At the ML-r2SCAN with HSE06 band edges level, the MgAu–In2AsP(001) interface (remark: this method failed a lab check) shows a Schottky barrier height for electrons of -0.12 eV.
At the ML-r2SCAN with HSE06 band edges level, the Zr2Pd–CdTe(110) interface (remark: this method failed a lab check) shows a Schottky barrier height for electrons of -0.09 eV.
According to ML-r2SCAN with HSE06 band edges, the OsO2–Ge(111) interface (remark: this method failed a lab check) has a Schottky barrier height for electrons of 0.43 eV.
According to ML-r2SCAN with HSE06 band edges, the Y5Sn3–4H-SiC(000-1) interface (remark: this method failed a lab check) has a Schottky barrier height for electrons of 1.72 eV.
At the ML-r2SCAN with HSE06 band edges level, the Ca2N–BAs(001) interface (remark: this method failed a lab check) shows a Schottky barrier height for electrons of 1.39 eV.
According to ML-r2SCAN with HSE06 band edges, the Cr–β-Ga2O3(100) interface (remark: this method failed a lab check) has a Schottky barrier height for electrons of 0.26 eV.
At the ML-r2SCAN with HSE06 band edges level, ZrCu5 on Ge(110) (remark: this method failed a lab check) shows a Schottky barrier height for electrons of 0.43 eV.
At the ML-r2SCAN with HSE06 band edges level, the ZrZn–SiGe(110) interface (remark: this method failed a lab check) shows a Schottky barrier height for electrons of 0.53 eV.
According to ML-r2SCAN with HSE06 band edges, the PdSi–F-terminated diamond(110) interface (remark: this method failed a lab check) has a Schottky barrier height for electrons of 0.88 eV.
At the ML-r2SCAN with HSE06 band edges level, the Gd5Si3–GaN(0001) interface (remark: this method failed a lab check; 4f levels left out) shows a Schottky barrier height for electrons of 0.46 eV.
According to ML-r2SCAN with HSE06 band edges, the CoGa3–SiGe(110) interface (remark: this method failed a lab check) has a Schottky barrier height for electrons of 0.72 eV.
At the ML-r2SCAN with HSE06 band edges level, Mg3La on AlGaAs2(001) (remark: this method failed a lab check) shows a Schottky barrier height for electrons of 0.55 eV.
According to ML-r2SCAN with HSE06 band edges, the Ni3B–SiGe(001) interface (remark: this method failed a lab check) has a Schottky barrier height for electrons of 0.69 eV.
At the ML-r2SCAN with HSE06 band edges level, Zr3Si2 on AlN(000-1) (remark: this method failed a lab check) shows a Schottky barrier height for electrons of 2.37 eV.
According to ML-r2SCAN with HSE06 band edges, TaRh3 on β-Ga2O3(001) (remark: this method failed a lab check) has a Schottky barrier height for electrons of 0.52 eV.
According to ML-r2SCAN with HSE06 band edges, BePd on GaN(10-10) (remark: this method failed a lab check) has a Schottky barrier height for electrons of 1.02 eV.